crystalline MgWN2 electrode on HfSiO4, with 4.5 interfacial O atoms per nm²; ML-r2SCAN meta-GGA (remark: a learned potential made the glass); W_sep (unrelaxed) 3.24 J/m^2
tetragonal Li2AgIn2AlTe6 (space group I-42d, tetragonal), Te_{Ag} center, defect formation energy minimized over growth conditions; ML-r2SCAN with HSE06 band edges (remark: further charges may be stable); formation energy (E_F = E_g/2) 1.49 eV
β-(Al0.375Ga0.625)2O3/β-(Al0.75In0.25)2O3 interface, pseudomorphic on β-Ga2O3(001); an ML model of a dielectric-dependent hybrid + SOC (remark: this method failed a lab check); valence band offset of β-Al0.75Ga1.25O3 with respect to β-Al1.5In0.5O3 0.21 eV
triclinic Sc3Nb5In3CuRh3 (space group P1, triclinic); ML-r2SCAN, quasi-harmonic to first order; mean linear thermal expansion coefficient at 300 K from r2SCAN 8.3 ppm/°C
tetragonal tricadmium silicate (space group P4/nmm, tetragonal), Nb_{Si} center; ML-HSE06 hybrid DFT (remark: further charges may be stable); (0/+) donor level above the valence band 2.55 eV
cubic ZrTi2N4 (space group Fd-3m, cubic), neutral V_{N} center, N-rich chemical potentials; ML-r2SCAN meta-GGA; energy of formation 1.63 eV
rhombohedral Na4NiIr(PO4)3 (space group R3c, rhombohedral); ML-HSE06 hybrid DFT; predicted electronic band gap 3.84 eV
PtO2 (space group R-3m), N on O's site, in the growth that favours it most; ML-r2SCAN+rVV10 with HSE06 band edges (remark: further charges may be stable); formation energy (E_F = E_g/2) 3.23 eV
rhombohedral Mg2(BO3)Br (space group R-3c, rhombohedral); ML-r2SCAN meta-GGA; conduction-band effective mass 0.43 mₑ
tetragonal BaSrMgN2 (space group P4/nmm, tetragonal); ML-r2SCAN meta-GGA; K_0 61 GPa
orthorhombic WRu2Os (space group Cmcm, orthorhombic); ML-r2SCAN meta-GGA; K_0 353 GPa
Fm-3m Ag(111) on Pmn21 Cu2CdSiS4(010); ML-r2SCAN+rVV10 (remark: this method failed a lab check); work of separation per unit area 0.77 J/m^2